* Fm-3m Al(100) on P41212 SiO2(101): ML-r²SCAN+rVV10 (remark: this method failed a lab check) ideal work of separation 1.92 J m-2